compound; space group; case; method; remark; result
junction between KNb0.75Ta0.25O3 and CaSnO3 on K0.5Ag0.5TaO3(001); -; -; an ML model of a dielectric-dependent hybrid + SOC; this method failed a lab check; valence band offset ΔEv (positive if lower in the second layer) 0.76 eV
junction between Sr0.5Pb0.5Hf0.75Ge0.25O3 and BaTiO3 on BaSnO3(001); -; -; an ML model of a dielectric-dependent hybrid + SOC; this method failed a lab check; valence band offset ΔEv (positive if lower in the second layer) 0.33 eV
Gd2AsSe2O; No. 81; -; ML-HSE06+D3; without LO-TO splitting; maximum zone-center phonon frequency (no LO-TO splitting) 430 cm^-1
Eu3Dy2Si3(20-1) slab; No. 12; -; ML-DFT (PBEsol); -; WF 2.62 eV
MnNbF6; No. 225; -; ML-r²SCAN+U and HSE06; -; static dielectric constant ε0 5.96
Ca3Zn8Al3; No. 225; -; ML-r2SCAN meta-GGA; -; plasma frequency 3.89 eV
Pd(111)/PbO(001); -; -; ML-r²SCAN+rVV10 with HSE06 band edges; -; Schottky barrier Φn 0.94 eV
TbPd3Li2; No. 65; neutral V_Pd defect, Pd-rich chemical potentials; ML-r2SCAN meta-GGA; -; ΔEf 1.55 eV
VRh3/BeTe(001); -; -; ML-r2SCAN meta-GGA; -; specific interface energy γi 0.85 J m⁻²
Ba5Au4; No. 64; -; ML-DFT (PBEsol); -; estimated band-gap energy 0.00 eV
aluminium niobate; No. 13; -; ML-r2SCAN meta-GGA; -; high-frequency dielectric constant ε∞ 4.68
Y6Ge3TeSe2; No. 12; -; ML-HSE06 hybrid DFT; -; estimated band-gap energy 0.00 eV